| crystal | space group | functional | absolute hydrostatic piezoelectric constant d_h [pC/N] |
|---|---|---|---|
| SrCa2Co3S3O3 | Cc | ML-r2SCAN and HSE06 | 0.99 |
| FeCr2GeO6 | R3 | ML-r2SCAN+U and HSE06 | 0.75 |
| ordered Ba3.5Sr3.5Cl2F12 | P3m1 | ML-DFT (r2SCAN) | 0.53 |
| ZnMnTi2O6 | R3 | ML-r2SCAN+U and HSE06 | 1.74 |